| Formula | Theory | Remark | Result |
|---|---|---|---|
| Na2S (111) with a Cu2CdSiTe4 (001) overlayer, coincidence cell 2 | ML-r2SCAN+rVV10 with HSE06 band edges | - | valence-band edge of Cu2CdSiTe4 above that of Na2S 1.2 eV |
| SrO (100) with a CaCN2 (01-12) overlayer, coincidence cell 2 | ML-r2SCAN+rVV10 with HSE06 band edges | - | valence-band edge of CaCN2 above that of SrO 0.1 eV |
| AgGaTe2 (110) with a MgCl2 (0001) overlayer | ML-r2SCAN+rVV10 with HSE06 band edges | - | valence-band edge of MgCl2 above that of AgGaTe2 -3.7 eV |
| Fm-3m BaS(100) on I4mm Pb2ZrTiO6(110) [perovskite (100)] | ML-r2SCAN+rVV10 with HSE06 band edges | - | valence-band edge of BaS above that of Pb2ZrTiO6 0.7 eV |
| Cmc21 Si2N2O(010) on R3m ZrCl2(0001) | ML-r2SCAN+rVV10 with HSE06 band edges | - | valence-band edge of Si2N2O above that of ZrCl2 -3.0 eV |
| Mg2Sn (111) with a CaPtO3 (110) overlayer | ML-r2SCAN+rVV10 with HSE06 band edges | - | valence-band edge of CaPtO3 above that of Mg2Sn -1.3 eV |
| cubic GeTe (110) with a SrZrN2 (10-14) overlayer | ML-r2SCAN+rVV10 with HSE06 band edges | - | valence-band edge of SrZrN2 above that of GeTe -1.1 eV |
| BeTe (100) with a MoSe2 (0001) overlayer, coincidence cell 2 | ML-r2SCAN+rVV10 with HSE06 band edges | - | valence-band edge of MoSe2 above that of BeTe -0.7 eV |
| ScAlN2 (100) [wurtzite (11-20)] with a LaYO3 (110) overlayer | ML-r2SCAN+rVV10 with HSE06 band edges | - | valence-band edge of LaYO3 above that of ScAlN2 -1.5 eV |
| HfO2 (001) (Pbca) with a KAlF4 (001) overlayer, coincidence cell 2 | ML-r2SCAN+rVV10 with HSE06 band edges | - | valence-band edge of KAlF4 above that of HfO2 1.1 eV |
| F-43m ErNiSb(110) on P21/c ZrO2(110) | ML-r2SCAN+rVV10 with HSE06 band edges | 4f levels left out | valence-band edge of ErNiSb above that of ZrO2 4.1 eV |
| trigonal La2O3 (01-11) with a BAs (110) overlayer | ML-r2SCAN+rVV10 with HSE06 band edges | - | valence-band edge of BAs above that of La2O3 2.3 eV |
| HfS3 (001) with a BaTe (100) overlayer | ML-r2SCAN+rVV10 with HSE06 band edges | - | valence-band edge of BaTe above that of HfS3 1.7 eV |
| I41/amd ThCl4(100) on I41/amd LuPO4(100) | ML-r2SCAN+rVV10 with HSE06 band edges | - | valence-band edge of ThCl4 above that of LuPO4 0.5 eV |
| P63/mmc MoSe2(0001) on Immm Rb2PtS2(001) | ML-r2SCAN+rVV10 with HSE06 band edges | - | valence-band edge of MoSe2 above that of Rb2PtS2 -0.6 eV |
| GaP (111)B with a CdSnAs2 (110) overlayer | ML-r2SCAN+rVV10 with HSE06 band edges | - | valence-band edge of CdSnAs2 above that of GaP 0.3 eV |
| Ag4SiO4 (111) with a NdOCl (001) overlayer | ML-r2SCAN+rVV10 with HSE06 band edges | 4f levels left out | valence-band edge of NdOCl above that of Ag4SiO4 -1.5 eV |
| ZnSe (100) with a KTaO3 (100) overlayer, coincidence cell 2 | ML-r2SCAN+rVV10 with HSE06 band edges | - | valence-band edge of KTaO3 above that of ZnSe -2.5 eV |
| OsAl2 (001) with a cubic ZnS (110) overlayer | ML-r2SCAN+rVV10 with HSE06 band edges | - | valence-band edge of ZnS above that of OsAl2 -1.4 eV |
| CuGaSe2 (110) with a SnS2 (0001) overlayer | ML-r2SCAN+rVV10 with HSE06 band edges | - | valence-band edge of SnS2 above that of CuGaSe2 -1.6 eV |
| trigonal Pr2O3 (0001) with a rhombohedral InSe (0001) overlayer | ML-r2SCAN+rVV10 with HSE06 band edges | 4f levels left out | valence-band edge of InSe above that of Pr2O3 0.8 eV |
| Sr3Sn2O7 (100) with a LaN (100) overlayer | ML-r2SCAN+rVV10 with HSE06 band edges | - | valence-band edge of LaN above that of Sr3Sn2O7 2.8 eV |
| LaScO3 (001) with an AlGaAs2 (100) [zincblende (110)] overlayer, coincidence cell 2 | ML-r2SCAN+rVV10 with HSE06 band edges | - | valence-band edge of AlGaAs2 above that of LaScO3 3.2 eV |
| LaN (100) with a K2Te (110) overlayer | ML-r2SCAN+rVV10 with HSE06 band edges | - | valence-band edge of K2Te above that of LaN -1.2 eV |